Estimated by a model fitted to DFT

ML-predicted r2SCAN gives interstitial Se atoms carrying total charge 0 in GeO2 (α-quartz) a migration barrier of 0.98 eV.
ML-r2SCAN gives interstitially diffusing Cu in charge state 0 in α-Al2O3 a long-range migration barrier of 1.49 eV.
ML-predicted r2SCAN predicts that interstitial calcium diffusion in CdTe (F-43m) (zinc-blende, charge +2) has an activation energy for migration of 0.9 eV.
ML-HSE06 gives interstitially diffusing Cu carrying total charge +2 in 4H-SiC a migration barrier of 1.8 eV.
surrogate r2SCAN predicts that Ge atom at an interstitial site carrying total charge +1 in orthorhombic Si2N2O has a kinetic barrier to long-range diffusion of 0.69 eV.
surrogate r2SCAN predicts that interstitially diffusing Au in charge state -1 in cuprite Cu2O has a hopping barrier for long-range diffusion of 0.45 eV.
estimated HSE06 gives interstitially diffusing Ba, q = +2 in ZnS (F-43m) (zinc-blende) an activation energy for migration of 1 eV.
estimated HSE06 predicts that the +2 state of interstitially diffusing N in zinc-blende AlAs has an activation energy for migration of 1.74 eV.
surrogate HSE06 predicts that the Se_O-V_O pair [0] in MgO (rock-salt) has a migration barrier of 4.95 eV.
estimated HSE06 gives the -4 state of Sr(Ga) diffusing via V(Ga) in Ga2O3 (C2/m) (β-phase) an activation energy for migration of 2.37 eV.
surrogate r2SCAN gives the Co interstitial, q = 0 in LaAlO3 (R-3c) (rhombohedral) a diffusion barrier of 1.39 eV.
estimated HSE06 gives Lu atom at an interstitial site, q = +3 in GaP (zinc-blende) a rate-limiting migration barrier of 1.75 eV.